Estimates from a network trained on simulations for known or invented materials

With ML-r²SCAN, we obtain for RbLi6OsO6 (space group R-3m, #166) (temperature: 300 K) a k<sub>L</sub> (no isotope scattering) of 7.1 W/m·K.
With ML-r²SCAN with HSE06 band edges, we obtain for Er replacing Cu in CuMg2AlSe4 (space group I-42m, #121) (in the growth limit that most favours this defect) (remark: further charges may be stable) a defect formation energy with E<sub>F</sub> halfway between the VBM and CBM of 2.57 eV.
With ML-r²SCAN+rVV10 with HSE06 band edges, we obtain for the Cs2PtCl6(100) [Fm-3m]/InGaSb2(100) [P-4m2] [zincblende (110)] heterointerface a hole barrier from Cs<sub>2</sub>PtCl<sub>6</sub> into InGaSb<sub>2</sub> of -2.47 eV.
Calculations on trigonal Cu<sub>2</sub>TiF<sub>8</sub> (space group P-3m1, no. 164) with ML-HSE yield a predicted band gap of 4.53 eV.
With ML-r²SCAN, we obtain for a (112) slab of tetragonal TaV<sub>6</sub>Ir (space group P4/mmm, no. 123) a work function Φ of 4.68 eV.
Calculations on P63/mmc Co(10-10) on Pnma PbBr2(001) with ML-r²SCAN+rVV10 with HSE06 band edges (remark: this method failed a lab check) yield an E<sub>c</sub> − E<sub>F</sub> at the interface of 0.82 eV.
Calculations on glassy 48.1In<sub>2</sub>O<sub>3</sub>-35.6ZnO-16.3SnO<sub>2</sub> (mol%) with ML-r²SCAN+rVV10 (remark: a learned potential made the glass) yield a formation energy of -1.73 eV atom⁻¹.
With ML-r²SCAN+rVV10, we obtain for tetragonal AgIn<sub>5</sub>S<sub>8</sub> (space group P-42m, no. 111) a bulk modulus B of 37.0 GPa.
With ML-r²SCAN, we obtain for BaSrLaBiO6 (space group P-1) an optical dielectric constant of 4.35.
Calculations on the interface of In<sub>0.0625</sub>Al<sub>0.5625</sub>Ga<sub>0.375</sub>As with AlP<sub>0.125</sub>As<sub>0.875</sub> on a (110) GaAs substrate with ML-HSE06 + SOC (remark: this method failed a lab check) yield an electron barrier from In<sub>0.0625</sub>Al<sub>0.5625</sub>Ga<sub>0.375</sub>As into AlAs<sub>0.875</sub>P<sub>0.125</sub> of -0.25 eV.
With ML-r²SCAN, we obtain for glassy 65.5TiO<sub>2</sub>-21.2Nb<sub>2</sub>O<sub>5</sub>-8.5SiO<sub>2</sub>-4.8ZrO<sub>2</sub> (mol%) (remark: a learned potential made the glass) a DC dielectric constant of 24.7.
With ML-r²SCAN, we obtain for monoclinic CaHf<sub>3</sub>Zr<sub>3</sub>Al<sub>3</sub>In<sub>3</sub> (space group C2/m, no. 12) a predicted band gap of 0.00 eV.
With ML-r²SCAN+rVV10, we obtain for Rh(111) on a LiAlO<sub>2</sub>(100) substrate (remark: this method failed a lab check) a work of separation of 0.72 J/m^2.
Calculations on ML WSSe (Se side down)/Rh(111) with ML-r²SCAN+rVV10 with HSE06 band edges (remark: this method failed a lab check) yield an E<sub>c</sub> − E<sub>F</sub> at the interface of 1.14 eV.
Calculations on a (11-26) slab of rhombohedral K<sub>4</sub>PtAs<sub>2</sub> (space group R-3m, no. 166) with ML-r²SCAN+rVV10 yield a VBM depth below vacuum of 2.24 eV.
With ML-optB86b-vdW, we obtain for ZrSnSe4 (space group Cmc21) an enthalpy of formation of -0.85 eV atom⁻¹.
With ML-r²SCAN+rVV10, we obtain for rhombohedral TlBiTe<sub>2</sub>(10-14)/TiO<sub>2</sub>(101) [I4<sub>1</sub>/amd] (remark: this method failed a lab check) a work of separation of 0.39 J/m^2.
With ML-r²SCAN, we obtain for the (112) surface of Zr6Rh5Zn (space group Immm) a work function Φ of 3.85 eV.
With ML-r²SCAN+rVV10, we obtain for LiCa2IBr2ClF (space group P-1) a predicted band gap of 4.85 eV.
Calculations on a dilute Al solute in Hf (space group P63/mmc) with ML-r²SCAN yield a solution energy relative to the elemental solute of -0.63 eV.
With ML-r²SCAN+rVV10, we obtain for orthorhombic Lu<sub>2</sub>Cu<sub>2</sub>HgPb<sub>3</sub> (space group Immm, no. 71) an enthalpy of formation of -0.25 eV atom⁻¹.
Calculations on Bi in dilute solid solution in monoclinic tellurium (space group C2/m, no. 12) with ML-r²SCAN+rVV10 yield a solution energy relative to the elemental solute of -0.34 eV.
Calculations on triclinic SnHg<sub>3</sub>Pb<sub>2</sub>SeS<sub>2</sub> (space group P-1, no. 2) with ML-HSE yield an optical dielectric constant of 12.7.
Calculations on monoclinic Na<sub>5</sub>GdB<sub>2</sub>Ir<sub>2</sub>S<sub>4</sub>O<sub>22</sub> (space group P2<sub>1</sub>/c, no. 14) with ML-GW (G0W0 from r²SCAN) yield a predicted band gap of 5.48 eV.